# Predictions of a model fitted to DFT for materials that may not exist (not simulated directly)

When Nb3SBr3Cl4 (P3m1) is calculated with ML-r²SCAN+rVV10, the average electron effective mass is 3.7 m_0.
We ran ML-r²SCAN+U on NaNi(TeO4)F·2H2O (P2_1/m, No. 11) and found that its average electron effective mass is 0.54 m_0.
We ran ML-r²SCAN+rVV10 on Na4Mg3Tl2Te2Se4 (P-1, No. 2) and found that its average electron effective mass is 0.51 m_0.
We ran ML-r²SCAN on Cs2ZrH6 (Ama2, No. 40) and found that its average electron effective mass is 1.35 m_0.
We ran ML-r²SCAN on Mg16Sn8Ge8AsP31 (P1, No. 1) and found that its average electron effective mass is 0.48 m_0.
When Sr2AgWO6 (C2/m, No. 12) is calculated with ML-r²SCAN+U, the average electron effective mass is 1.92 m_0.
We ran ML-r²SCAN+rVV10 on Mg3Ge2O5(OH)4 (P63cm) and found that its average electron effective mass is 0.46 m_0.
When H29C26S2N2O17 (C2/c, No. 15) is calculated with ML-r²SCAN+rVV10, the average electron effective mass is 11.3 m_0.
We ran ML-r²SCAN+U on YCoO3 (P-1, No. 2) and found that its average electron effective mass is 5.4 m_0.
We ran ML-r²SCAN on Sr2Mg3S5 (R-3m, No. 166) and found that its average electron effective mass is 0.53 m_0.
We ran ML-r²SCAN+rVV10 on SrGdCuTe3 (Cmcm, No. 63) and found that its average electron effective mass is 0.63 m_0.
When La9Th4Bi3I4O24 (R-3c, No. 167) is calculated with ML-r²SCAN, the average electron effective mass is 1.79 m_0.
We ran ML-r²SCAN+U on Sr2VO4 (I4/mmm, No. 139) and found that its average electron effective mass is 1.93 m_0.
We ran ML-r²SCAN+rVV10 on Na3Cd2PbCl10 (I-4, No. 82) and found that its average electron effective mass is 6.0 m_0.
When FrP3O8 (P-3, No. 147) is calculated with ML-r²SCAN, the average electron effective mass is 0.53 m_0.
We ran ML-r²SCAN+rVV10 on Se3Te2 (Cc, No. 9) and found that its average electron effective mass is 0.55 m_0.